Estimates, from a fitted model

# ML-estimated transverse velocity [km/sec]
TlHgInSe3 = 1.3
Yb0.08Nd0.92 = 1.6
CuZrSe2 = 2.2
In1.74Ca3.26Ge4 = 2.4
Cd2.5Fe0.8Si0.2P0.5 = 2.1
Zn2PdO4 = 2.9
Zn0.7Mg0.3Sb = 2.3
CsCdAlSe3 = 1.5
BeTiPt2Sb2 = 2.4
Ni4Sb6.61Sn5.39 [Im-3] = 2.4
ZnHfNi2Sb2 = 2.5
Ba0.92Ni4Sb9.1Sn2.9 = 2.4
Eu0.9Be0.1AgSb = 1.8
F2 = 1.4
BaTaSe3 = 1.4
La2In7Cu9S3 = 2.2
LaCrSe3 = 2.4
TlCuS5 = 1.7
Fe3Te0.85Ag0.15 = 2.1
Ca2.97Sr0.03Ir4Ge4 = 2.2
Cu4C = 2.6
NaPrSiSe4 = 1.9
K2Ag2BiS4 = 1.7
BaBiInS4 = 2.0